Surrogate-model predictions

compound & symmetry & case & functional & remark & result \\
\hline
monoclinic zirconium oxide & - & F_i–Zr_i & surrogate HSE06 & - & association energy (> 0 is attractive) for neutral pair from neutral constituents 3.84 eV \\
aluminium nitride (AlN) & No. 186 & diffusion of interstitial Ti, wurtzite, 4+ charge state & surrogate HSE06 & - & migration barrier 2.02 eV \\
zinc blende indium(III) phosphide & No. 216 & pair made of a C interstitial defect and a vanadium interstitial defect & ML-HSE06 & shallow levels aren't counted & (2+/+) thermodynamic transition level above the valence band edge 0.57 eV \\
bixbyite indium sesquioxide & No. 206 & B_In–Cl_i & ML-HSE06 & - & association energy (> 0 is attractive) for neutral pair from neutral constituents 0.85 eV \\